Properties predicted by machine learning for real and hypothetical materials (not simulated directly).

compound & symmetry & case & theory & remark & result \\
\hline
Si$_{0.9}$Al$_{0.1}$O$_{0.43}$P$_{1.01}$ in contact with gallium nitride & - & - & ML-r2SCAN with hybrid band edges & a learned potential made the glass; this method failed a lab check & conduction band offset (Si$_{0.9}$Al$_{0.1}$O$_{0.43}$P$_{1.01}$ relative to GaN) 1.50 eV \\
KSmSe$_{2}$ & R$\bar{3}$m, no. 166 & $\mathrm{Mg_{K}}$ center, in the growth limit that most favours this defect & ML-r2SCAN+rVV10 with HSE06 band edges & further charges may be stable & defect formation energy E^f for a mid-gap Fermi level -0.03 eV \\
trigonal SrMg$_{2}$Bi$_{2}$(10$\bar{1}$1)/face-centered cubic gold(100) & - & - & ML-r2SCAN+rVV10 & this method failed a lab check & work of separation 1.54 J/m² \\
Ba$_{2}$Rh$_{17}$ & R$\bar{3}$m, no. 166 & - & ML-r²SCAN & - & modulus of rigidity 71 GPa \\
In$_{0.1875}$Al$_{0.125}$Ga$_{0.6875}$As$_{0.875}$Sb$_{0.125}$/Al$_{x}$Ga$_{1-x}$As (x = 0.0625) heterostructure, coherently strained to (001)-oriented GaAs & - & - & ML-HSE06+SOC & this method failed a lab check & ΔE$_{v}$ (In$_{0.1875}$Al$_{0.125}$Ga$_{0.6875}$As$_{0.875}$Sb$_{0.125}$ relative to Al$_{0.0625}$Ga$_{0.9375}$As) 0.27 eV \\
Al & I4$_{1}$/amd, no. 141 & (105) face & ML-r²SCAN & - & surface energy per unit area 1.03 J/m² \\
Bi5SiTe4 & R-3m & - & ML-r²SCAN & - & r2SCAN plasma frequency 2.70 eV \\
Nb7Al2Te21W2 & P63mc & - & ML-r²SCAN & - & estimated energy gap 0.00 eV \\
CdSr3Se4 & C2 & - & ML-r2SCAN+rVV10 & - & bulk modulus 44.0 GPa \\
hafnium silicate with a crystalline RuZn overlayer, with 7 O/nm² at the interface & - & - & ML-r²SCAN & a learned potential made the glass & unrelaxed work of adhesion 1.61 J/m² \\
cubic PdCu$_{3}$(100)/trigonal germanium dioxide (10$\bar{1}$1) & - & - & ML-r2SCAN+rVV10 & this method failed a lab check & work of separation 1.85 J/m² \\
HgZn7Te8 & F-43m & - & ML-r2SCAN+rVV10 & - & direction-averaged phonon thermal conductivity of the isotopically pure crystal at 300 K from the Boltzmann transport equation with r2SCAN 4.7 W/m-K \\
Tb$_{0.9}$Ti$_{0.1}$O$_{0.94}$N$_{0.4}$ in contact with 4H-SiC & - & - & ML-r2SCAN with hybrid band edges & a learned potential made the glass; this method failed a lab check; 4f levels left out & conduction band offset (Tb$_{0.9}$Ti$_{0.1}$O$_{0.94}$N$_{0.4}$ relative to 4H-SiC) -0.26 eV \\
Tl3La3ZrS8 & R-3m & (10-11) surface & ML-r²SCAN & - & ionization energy 5.07 eV \\
Ga(010) on CaMoO4(112) (scheelite structure) & - & - & ML-r2SCAN+rVV10 with HSE06 band edges & - & n-type Schottky barrier 0.63 eV \\
Nd$_{2}$SnS$_{5}$ & Imm2, no. 44 & - & ML-r²SCAN & - & bulk modulus 62 GPa \\
V3Rh3Se5S10 & Pm & (11-1) surface & ML-r2SCAN+rVV10 & - & surface energy per unit area 0.55 J/m² \\
Sc3S4 & C2/m & - & ML-r²SCAN & - & plasma frequency ω$_{p}$ 3.14 eV \\
PdSnAs & P2$_{1}$3, no. 198 & (211) face & ML-r²SCAN & - & surface energy per unit area 0.73 J/m² \\
Ca$_{2}$NbO$_{3}$N & Immm, no. 71 & - & ML-r²SCAN & - & effective mass of a hole (m*$_{h}$) 0.47 m0 \\
interface between calcium(111) and calcium oxide (001) & - & - & ML-r2SCAN+rVV10 & this method failed a lab check & work of separation 0.56 J/m² \\
Lu$_{2}$In$_{8}$Bi$_{14}$Te$_{32}$I$_{7}$Br & C2/m, no. 12 & (10$\bar{1}$) face & ML-r2SCAN+rVV10 & - & ionization energy 5.47 eV \\
tantalum diboride on top of diamond(111) & - & - & ML-r2SCAN with HSE06 band edges & this method failed a lab check & n-type Schottky barrier 4.41 eV \\
hafnium silicate with a lead overlayer, with 2 O/nm² at the interface & - & - & ML-r²SCAN & a learned potential made the glass & unrelaxed work of adhesion 1.10 J/m² \\